{"compound": "TiNi₃Al₂", "space_group": "P3̄m1, No. 164", "method": "ML-r²SCAN", "cell volume per atom [Å^3/atom]": 12.3}
{"compound": "TiCu₂In", "space_group": "Fm3̄m, No. 225", "method": "ML-r²SCAN", "cell volume per atom [Å^3/atom]": 14.8}
{"compound": "SPdWO₄", "space_group": "Imma, No. 74", "method": "ML-r²SCAN", "cell volume per atom [Å^3/atom]": 14.8}
{"compound": "Y₅B₂", "space_group": "P6̄m2, No. 187", "method": "ML-r²SCAN", "cell volume per atom [Å^3/atom]": 24.6}